Rough figures, taken from calculations and perturbed at random.

In the case of F on O's site next to Y on Hf's site in monoclinic HfO2 (P21/c), the association energy (energy cost of separating the pair) for neutral defects from approximate HSE06 hybrid DFT is about 5.61 eV.
Density functional theory with approximate r²SCAN with HSE06 band edges puts the hole Schottky barrier for a Zr5Ge3/AlN(0001) Schottky junction (remark: this method failed its lab check) at 4.29 eV.
With the approximate r²SCAN+rVV10 with HSE06 band edges functional, the CBM of PtO2 relative to SnSe2 for a PtO2/SnSe2 heterobilayer works out to 0.5 eV.
Approximate r²SCAN+rVV10 | Fd-3m LaNi2(110) on Pm-3m LaAlO3(110) (remark: this method failed a lab check: work of separation) | ideal work of separation | about 1.69 J/m^2
If approximate r²SCAN+rVV10 with HSE06 band edges is used for a Mg(OH)2/SnS2 heterobilayer (remark: unreliable, as it has next to no gap), the resulting CBM of Mg(OH)2 relative to SnS2 is about 3.7 eV.
[approximate HSE06 hybrid DFT] The (1+/0) defect level above the top of the valence band for the arsenic–carbon complex (AsSi–CSi) in zinc-blende SiGe (an ordered alloy) (remark: As_Si–C_Si(+1) can rearrange into a lower defect; at or just beyond a band edge in HSE06) is about 0.73 eV.
If approximate HSE06 hybrid DFT is used for the magnesium–hydrogen complex (Mg_Al–H_i) in α-alumina, the resulting association energy (energy cost of separating the pair) for neutral defects is about 6.2 eV.
Entry for the tellurium–vacancy complex (TeP–VP) in cubic gallium phosphide (remark: Te_P–v_P can rearrange into a lower defect; v_P(-3) can rearrange into a lower defect; v_P can rearrange into a lower defect; a lower state of v_P(-3) may be missing): approximate HSE06 hybrid DFT association energy (energy cost of separating the pair) for Fermi level at the conduction band minimum = -0.02 eV.
The entry for the germanium–zinc complex (GeAl–ZnAl) in wurtzite aluminum nitride records the approximate r2SCAN meta-GGA energy of the lowest-lying structure found with net charge 0 and pair distance 4.37 Å, referenced to the closest pair as 0.2 eV.
Evaluating the E(solute at interface) − E(solute in bulk Si0.5Ge0.5) for As_Ge or As_Si at the Si0.5Ge0.5/Ge(001) heterointerface (1.55×10¹⁴ per cm²) (remark: the alloy is an ordered stand-in) with approximate r2SCAN meta-GGA gives 0.06 eV.
With the approximate r²SCAN (VASP, relaxed, cutoff ev: 450, datasets: semicore) functional, the ΦBn shift for sample 1 of the junction between amorphous Ti0.50Si0.50 and the underlying Si with one S atom in an interstice of the film (site 2, coordination shell of 1 Ti and 4 Si) works out to 0.0 eV.
Density functional theory with approximate HSE06 hybrid DFT puts the (1+/0) defect level above the top of the valence band for La on Hf's site next to Y on Hf's site in HfZrO4 (Pc, an ordered alloy) (remark: the host may rearrange around La_Hf–Y_Hf(+1)) at about 0.5 eV.
The hole Schottky barrier for an Y2C/c-BN(110) Schottky junction (remark: this method failed its lab check), according to approximate r²SCAN with HSE06 band edges, is 3.2 eV.
The value we adopt for the approximate HSE06 hybrid DFT metastable (2-/3-) defect level below the bottom of the conduction band of the scandium–tantalum complex (ScHf–TaHf) in HZO (Pc, an ordered alloy) is about 0.5 eV.
